These calculated values have been blurred a little, so none is exact.

The approximate r2SCAN meta-GGA top of the highest hop in which the guest moves for Cu migration by the vacancy mechanism in CaF2 (Fm-3m, fluorite-type, on Ca's site, paired with a vacancy of Ca, charge -2, unpaired electrons: 1) is 1.49 eV.
With approximate r2SCAN meta-GGA, the segregation energy at the deepest site for iodine in hexagonal close-packed cobalt at 700 K is -0.30 eV.
In this work, the transition level below conduction band (0/-2) for H_i–Si_Al in theta-aluminum oxide (remark: at or just beyond a band edge in HSE06) at the approximate PBE0 level is about -0.3 eV.
The migration barrier (in all three dimensions) that approximate r2SCAN meta-GGA assigns to Cu migration by the vacancy mechanism in CoSi2 (Fm-3m, fluorite-type, on Co's site, paired with a vacancy of Co) is about 2.66 eV.
System: P-3m1 SnSe2(0001) on P3121 Te(10-10); functional: approximate r2SCAN+rVV10 with HSE06 band edges; conduction offset (film less substrate): about 0.00 eV.
[approximate r2SCAN+rVV10] The unrelaxed work of separation for SnS monolayer supported on Sn(101) is 0.65 J/m².
Note that the approximate HSE06 hybrid DFT metastable transition level below conduction band (-1/-2) for v_Hf–Zr_Hf in m-hafnia (remark: the host may rearrange around Zr_Hf–v_Hf(-1)) is 3.03 eV.
With exchange and correlation described by approximate r2SCAN+rVV10 with HSE06 band edges, the valence offset (film less substrate) for Si(111) grown on SrCaGe(100) is 0.05 eV.
With exchange and correlation described by approximate r2SCAN+rVV10 with HSE06 band edges, the hole barrier for a PtSb(10-10) contact to YInO3(11-20) (remark: this method failed a lab check: a barrier's change between two metals on one substrate) is about 3.35 eV.
The table lists the approximate r2SCAN meta-GGA segregation energy at the deepest site for a solid solution of fluorine in nickel at a temperature of 700 K as -1.51 eV.
Approximate r2SCAN meta-GGA segregation energy (from the interior of Ge) for Ga in place of Ge or Si at the interface of Ge on Si0.25Ge0.75(001) (1.59×10¹⁴ per cm²) (remark: the alloy is an ordered stand-in): about 0.07 eV.
